Surrogate-model predictions

1. Pt2B(0001)/HfMo2(110) interface: ML-r²SCAN+rVV10 work of separation 4.85 J/m^2
2. WB2(0001)/FePt(001) interface: ML-r²SCAN+rVV10 work of separation 6.32 J/m^2
3. P63/mmc Ru(10-10) on P4/mmm K2PdCl4(201): ML-r²SCAN+rVV10 (remark: this method failed a lab check: work of separation) work of separation 0.78 J/m^2
4. I4/mmm TaNi2(001) on I4/mmm WSi2(110): ML-r²SCAN+rVV10 work of separation 4.65 J/m^2
5. Fddd Sc2S3(001) on R-3m RbNdO2(10-14): ML-r²SCAN+rVV10 work of separation 0.84 J/m^2
6. Fm-3m VH2(110) on Pnma ScAlO3(100): ML-r²SCAN+rVV10 (remark: this method failed a lab check: work of separation) work of separation 1.97 J/m^2
7. V3Sb(110)/Ti3InN(110) interface: ML-r²SCAN+rVV10 work of separation 4.8 J/m^2
8. YCo5(11-21)/SrSe(100) interface: ML-r²SCAN+rVV10 (remark: this method failed a lab check: work of separation) work of separation 1.37 J/m^2
9. C2/m CuAl(10-1) on P-3m1 TiSe2(0001): ML-r²SCAN+rVV10 work of separation 0.93 J/m^2
10. VN(100)/Sn2S3(001) interface: ML-r²SCAN+rVV10 (remark: this method failed a lab check: work of separation) work of separation 0.63 J/m^2
11. interface between Ag(111) and Sc-ended aluminium diboride-type ScB2(11−21): ML-r²SCAN+rVV10 (remark: this method has passed no lab check, and failed one on pairs that react) work of separation 1.75 J/m^2
12. PtGe2(010)/Sb2Se3(101) interface: ML-r²SCAN+rVV10 (remark: this method failed a lab check: work of separation) work of separation 0.7 J/m^2
13. Ta2C(0001)/hexagonal BN(0001) interface: ML-r²SCAN+rVV10 (remark: this method failed a lab check: work of separation) work of separation 0.56 J/m^2
14. Pa-3 MgTe2(100) on I4/mmm Rb2CaH4(001): ML-r²SCAN+rVV10 work of separation 0.22 J/m^2
15. CaSO4(010)/SrHBr(001) interface: ML-r²SCAN+rVV10 work of separation 0.22 J/m^2
16. CuAu(101)/AlB2-type YSi2(10-11) interface: ML-r²SCAN+rVV10 work of separation 2.09 J/m^2
17. Bi2Ru2O7(100)/SrAg5(11-21) interface: ML-r²SCAN+rVV10 work of separation 1.94 J/m^2
18. BaHCl(001)/Rb2SnCl6(100) interface: ML-r²SCAN+rVV10 work of separation 0.15 J/m^2
19. interface between Na(110) and rock salt-type HfN(110): ML-r²SCAN+rVV10 (remark: this method has passed no lab check, and failed one on pairs that react) work of separation 1.46 J/m^2
20. Fm-3m YSb(100) on I-4 Ni3P(110): ML-r²SCAN+rVV10 work of separation 1.7 J/m^2
21. Cu3TaSe4(100)/Cu2CdGeSe4(001) interface: ML-r²SCAN+rVV10 work of separation 0.78 J/m^2
22. Nb2GaC(0001)/LuMg(111) interface: ML-r²SCAN+rVV10 work of separation 3.25 J/m^2
23. P63/mcm Zr5Ge3(10-10) on Cmcm YGe(010): ML-r²SCAN+rVV10 work of separation 2.89 J/m^2
24. FePt(100)/RbCaF3(110) interface: ML-r²SCAN+rVV10 (remark: this method failed a lab check: work of separation) work of separation 0.71 J/m^2
25. β-W(110)/ScAl3(110) interface: ML-r²SCAN+rVV10 work of separation 4.18 J/m^2
26. Pnma MoO3(100) on Imma Zn2SnO4(001) [spinel (100)]: ML-r²SCAN+rVV10 work of separation 0.57 J/m^2
27. MoN(11-20)/NbIr3(111) interface: ML-r²SCAN+rVV10 work of separation 4.47 J/m^2
28. Nb(110) on BaO-ended BaZrO3(001) (cubic perovskite structure): ML-r²SCAN+rVV10 (remark: this method failed a lab check: a work of adhesion's change between two substrates) work of separation 1.05 J/m^2
29. P213 ZrOS(110) on P-4m2 AlGaAs2(100) [zincblende (110)]: ML-r²SCAN+rVV10 work of separation 1.54 J/m^2
30. Nb2AlC(0001)/TaRu(110) interface: ML-r²SCAN+rVV10 work of separation 5.29 J/m^2
31. Pm-3m YPd3(100) on F-43m AlAs(100): ML-r²SCAN+rVV10 (remark: this method failed a lab check: work of separation) work of separation 2.96 J/m^2
32. NiAs(10-10)/K(110) interface: ML-r²SCAN+rVV10 work of separation 1.29 J/m^2